Estimated by a model fitted to DFT

When a defect pair of a Ta atom occupying a Hf lattice site and an interstitial vanadium atom in m-hafnium oxide is calculated with ML-HSE06 hybrid DFT (remark: shallow levels aren't counted), the (+1/0) CTL below the CBM is 1.46 eV.
We ran ML-HSE06 hybrid DFT on a defect pair of a Li atom occupying a Si lattice site and a Sn atom occupying a Si lattice site in alpha-quartz silica (remark: shallow levels aren't counted) and found that its (−1/−2) CTL above the VBM is 4.17 eV.
We ran surrogate HSE06 hybrid DFT on a defect pair of a P atom occupying an O lattice site and an O-site vacancy in monoclinic zirconia (remark: shallow levels aren't counted) and found that its (−1/−2) CTL above the VBM is 5.16 eV.
When vacancy-assisted diffusion of substitutional Ni on Si sites in 4H-silicon carbide in #186 (q=+1) is calculated with ML-estimated HSE06 hybrid DFT, the migration barrier is 4.89 eV.